Surrogate-model predictions

According to ML-estimated r2SCAN+rVV10, fcc Pt(111) on top of orthorhombic K₂Se₃(110) (remark: this method failed a lab check: work of separation) has a work of separation of 1.6 J/m². At the ML-estimated r2SCAN+rVV10 level, cubic PtAl(110) on top of cubic SrTl(110) shows a work of separation of 2.2 J/m².